Approximate values from a learned model for known or invented materials (not first-principles results):

Zn(0001) on top of TiSi2(010) (C54 structure) was studied in ML-r2SCAN+rVV10 (remark: this method failed a lab check), where its work of separation W_sep equals 1.8 J/m^2.

TiAl(101) on Sc-ended ScB2(0001) (aluminium diboride structure) was studied in ML-r2SCAN+rVV10 (remark: this method failed a lab check), where its work of separation W_sep equals 3.1 J/m^2.

Au(111) on top of Ti-terminated Ti5Si3(10−11) (Mn5Si3 structure) was studied in ML-r2SCAN+rVV10 (remark: this method failed a lab check), where its work of separation W_sep equals 3.3 J/m^2.

Tl(0001) on top of B-terminated Mo2B(001) (CuAl2 structure) was studied in ML-r2SCAN+rVV10 (remark: this method failed a lab check), where its work of separation W_sep equals 1.5 J/m^2.